Learned estimates of DFT results for real and hypothetical materials

ML-r²SCAN predicts that Cu$_{5}$Ag$_{4}$Ga (space group P$\bar{1}$) has an elastic stiffness constant C$_{13}$ of 93 GPa.
ML-r2SCAN+rVV10 and r2SCAN predicts that ordered Cs$_{0.6}$K$_{0.4}$Cl (space group I4cm) has an electron polaron binding energy of 91 meV.